# Approximate values from a learned model for possibly hypothetical materials

Task: estimate the ML-HSE06 + spin-orbit coupling result for Zn0.5Cd0.5Se/Ge on InP(001) (remark: this method failed a lab check).
Answer: hole barrier from the first layer into the second -1.45 eV

Task: estimate the ML-HSE06 + spin-orbit coupling result for In0.1875Al0.0625Ga0.75As/GaAs on GaAs0.875Sb0.125(001) (remark: this method failed a lab check).
Answer: hole barrier from the first layer into the second -0.04 eV

Q: What does ML-HSE06 + spin-orbit coupling give for the In₀.₆₂₅Al₀.₃₇₅As₀.₃₇₅P₀.₆₂₅/AlP₀.₃₇₅As₀.₆₂₅ heterojunction (substrate: In₀.₁₂₅Ga₀.₈₇₅As(001)) (remark: this method failed a lab check)?
A: The hole barrier from the first layer into the second is 0.23 eV.

Task: estimate the ML-HSE06 + spin-orbit coupling result for In0.875Al0.125As/In0.4375Al0.5625As0.5Sb0.5 on In0.9375Al0.0625As(110) (remark: this method failed a lab check).
Answer: hole barrier from the first layer into the second -0.21 eV

Task: estimate the ML-HSE06 + spin-orbit coupling result for GaN/In0.1875Al0.4375Ga0.375N on Al0.375Ga0.625N(10−10) (remark: this method failed a lab check).
Answer: hole barrier from the first layer into the second 0.09 eV

Q: What does ML-HSE06 + spin-orbit coupling give for GaAs0.875P0.125/In0.1875Ga0.8125P on GaAs(001) (remark: this method failed a lab check)?
A: The hole barrier from the first layer into the second is 0.31 eV.

Task: estimate the ML-HSE06 + spin-orbit coupling result for the AlAs/Al₀.₂₅Ga₀.₇₅As₀.₆₂₅Sb₀.₃₇₅ heterojunction (substrate: Si₀.₂₅Ge₀.₇₅(001)) (remark: this method failed a lab check).
Answer: hole barrier from the first layer into the second -1.04 eV

Q: What does ML-HSE06 + spin-orbit coupling give for the Ga₀.₈₇₅In₀.₁₂₅As/Ge₀.₉₆₈₇₅Si₀.₀₃₁₂₅ heterojunction (substrate: Si(001)) (remark: this method failed a lab check)?
A: The hole barrier from the first layer into the second is -0.49 eV.

Task: estimate the ML-HSE06 + spin-orbit coupling result for In0.3125Ga0.6875As/GaAs0.3125Sb0.6875 on GaSb(110) (remark: this method failed a lab check).
Answer: hole barrier from the first layer into the second -0.30 eV

Q: What does ML-HSE06 + spin-orbit coupling give for GaAs0.8125P0.1875/Ge on GaAs(110) (remark: this method failed a lab check)?
A: The hole barrier from the first layer into the second is -0.65 eV.

Task: estimate the ML-HSE06 + spin-orbit coupling result for the Ga₀.₈₇₅In₀.₁₂₅As/In₀.₃₁₂₅Al₀.₆₈₇₅As₀.₆₂₅P₀.₃₇₅ heterojunction (substrate: InP(001)) (remark: this method failed a lab check).
Answer: hole barrier from the first layer into the second 0.51 eV

Q: What does ML-HSE06 + spin-orbit coupling give for the Sn₀.₀₆₂₅Ge₀.₉₃₇₅/Ga₀.₈₇₅Al₀.₁₂₅P heterojunction (substrate: In₀.₃₇₅Al₀.₆₂₅As(001)) (remark: this method failed a lab check)?
A: The hole barrier from the first layer into the second is 0.80 eV.

Q: What does ML-HSE06 + spin-orbit coupling give for the In₀.₅Al₀.₅As₀.₈₁₂₅P₀.₁₈₇₅/InP heterojunction (substrate: GaAs₀.₃₇₅P₀.₆₂₅(001)) (remark: this method failed a lab check)?
A: The hole barrier from the first layer into the second is 0.12 eV.

Q: What does ML-HSE06 + spin-orbit coupling give for the Sn₀.₁₂₅Ge₀.₈₇₅/Si₀.₂₁₈₇₅Ge₀.₇₅Sn₀.₀₃₁₂₅ heterojunction (substrate: ZnTe(001)) (remark: this method failed a lab check)?
A: The hole barrier from the first layer into the second is 0.07 eV.

Task: estimate the ML-HSE06 + spin-orbit coupling result for the In₀.₃₇₅Al₀.₆₂₅As₀.₁₈₇₅P₀.₈₁₂₅/HgSe₀.₁₂₅S₀.₈₇₅ heterojunction (substrate: InP(001)) (remark: this method failed a lab check).
Answer: hole barrier from the first layer into the second 0.01 eV

Q: What does ML-HSE06 + spin-orbit coupling give for the Al₀.₁₂₅In₀.₈₇₅As/Cd₀.₁₈₇₅Zn₀.₈₁₂₅Te heterojunction (substrate: MgS₀.₀₆₂₅Te₀.₉₃₇₅(001)) (remark: this method failed a lab check)?
A: The hole barrier from the first layer into the second is 0.17 eV.

Task: estimate the ML-HSE06 + spin-orbit coupling result for the GaSb/In₀.₆₂₅Al₀.₁₈₇₅Ga₀.₁₈₇₅As₀.₈₇₅Sb₀.₁₂₅ heterojunction (substrate: InP(110)) (remark: this method failed a lab check).
Answer: hole barrier from the first layer into the second 0.75 eV

Q: What does ML-HSE06 + spin-orbit coupling give for the Al₀.₈₇₅In₀.₁₂₅As/GaSb heterojunction (substrate: GaAs(001)) (remark: this method failed a lab check)?
A: The hole barrier from the first layer into the second is -1.58 eV.

Task: estimate the ML-HSE06 + spin-orbit coupling result for In0.5625Ga0.4375As0.0625Sb0.9375/Zn0.8125Mg0.1875Te on InAs(110) (remark: this method failed a lab check).
Answer: hole barrier from the first layer into the second 1.07 eV

Task: estimate the ML-HSE06 + spin-orbit coupling result for the CdTe₀.₉₃₇₅Se₀.₀₆₂₅/Cd₀.₈₇₅Mg₀.₁₂₅Se₀.₁₈₇₅Te₀.₈₁₂₅ heterojunction (substrate: CdTe(001)) (remark: this method failed a lab check).
Answer: hole barrier from the first layer into the second 0.10 eV

Q: What does ML-HSE06 + spin-orbit coupling give for the Ge₀.₇₅Si₀.₂₅/Ge₀.₇₈₁₂₅Si₀.₂₁₈₇₅ heterojunction (substrate: Ge(110)) (remark: this method failed a lab check)?
A: The hole barrier from the first layer into the second is -0.02 eV.

Q: What does ML-HSE06 + spin-orbit coupling give for the Cd₀.₃₁₂₅Zn₀.₆₈₇₅Se/Cd₀.₆₈₇₅Zn₀.₃₁₂₅S heterojunction (substrate: GaAs₀.₀₆₂₅P₀.₉₃₇₅(001)) (remark: this method failed a lab check)?
A: The hole barrier from the first layer into the second is 0.74 eV.

Q: What does ML-HSE06 + spin-orbit coupling give for the In₀.₃₇₅Al₀.₃₁₂₅Ga₀.₃₁₂₅P/Hg₀.₅Zn₀.₅S₀.₈₇₅Se₀.₁₂₅ heterojunction (substrate: Si₀.₅Ge₀.₅(001)) (remark: this method failed a lab check)?
A: The hole barrier from the first layer into the second is 0.28 eV.

Task: estimate the ML-HSE06 + spin-orbit coupling result for the InP/AlSb₀.₆₈₇₅As₀.₃₁₂₅ heterojunction (substrate: GaSb(110)) (remark: this method failed a lab check).
Answer: hole barrier from the first layer into the second -0.39 eV

Task: estimate the ML-HSE06 + spin-orbit coupling result for the Zn₀.₃₁₂₅Hg₀.₆₈₇₅Te/MgTe₀.₇₅Se₀.₂₅ heterojunction (substrate: CdTe(001)) (remark: this method failed a lab check).
Answer: hole barrier from the first layer into the second 1.02 eV

Q: What does ML-HSE06 + spin-orbit coupling give for the GaAs/In₀.₁₈₇₅Al₀.₈₁₂₅As₀.₅₆₂₅P₀.₄₃₇₅ heterojunction (substrate: GaP(110)) (remark: this method failed a lab check)?
A: The hole barrier from the first layer into the second is 0.67 eV.

Q: What does ML-HSE06 + spin-orbit coupling give for the In₀.₄₃₇₅Al₀.₅₆₂₅As₀.₈₇₅Sb₀.₁₂₅/In₀.₁₂₅Al₀.₈₇₅As₀.₆₈₇₅Sb₀.₃₁₂₅ heterojunction (substrate: In₀.₃₇₅Al₀.₆₂₅As(001)) (remark: this method failed a lab check)?
A: The hole barrier from the first layer into the second is -0.02 eV.

Q: What does ML-HSE06 + spin-orbit coupling give for the Ga₀.₁₈₇₅In₀.₈₁₂₅As/InAs heterojunction (substrate: GaSb(001)) (remark: this method failed a lab check)?
A: The hole barrier from the first layer into the second is 0.06 eV.

Q: What does ML-HSE06 + spin-orbit coupling give for the Ga₀.₄₃₇₅In₀.₅₆₂₅Sb/InP heterojunction (substrate: GaSb(110)) (remark: this method failed a lab check)?
A: The hole barrier from the first layer into the second is 1.07 eV.

Q: What does ML-HSE06 + spin-orbit coupling give for the InAs/Ga₀.₅Al₀.₅As heterojunction (substrate: GaAs(001)) (remark: this method failed a lab check)?
A: The hole barrier from the first layer into the second is 0.62 eV.

Task: estimate the ML-HSE06 + spin-orbit coupling result for the Hg₀.₀₆₂₅Zn₀.₉₃₇₅S₀.₁₈₇₅Se₀.₈₁₂₅/In₀.₆₈₇₅Al₀.₀₆₂₅Ga₀.₂₅P heterojunction (substrate: In₀.₁₂₅Al₀.₈₇₅As(001)) (remark: this method failed a lab check).
Answer: hole barrier from the first layer into the second -0.35 eV

Task: estimate the ML-HSE06 + spin-orbit coupling result for the ZnO/Mg₀.₁₂₅Cd₀.₂₅Zn₀.₆₂₅O heterojunction (substrate: Al₀.₅Ga₀.₅N(0001)) (remark: this method failed a lab check).
Answer: hole barrier from the first layer into the second 0.03 eV